Machine-learning estimates, not calculations

HfO2 (Pca21), C on O's site next to Re on Hf's site by estimated hybrid DFT (HSE06) → pairing energy (isolated defects minus complex) for C_O⁻² + Re_Hf⁻¹ -> (C_O–Re_Hf)⁻³ 0.5 eV